# Neural-network predictions for real and hypothetical materials (not simulated directly)

Within ML-r2SCAN+rVV10, NdPrTe2 [#164] is found to have an atomic volume of 32.1 Å³ per atom.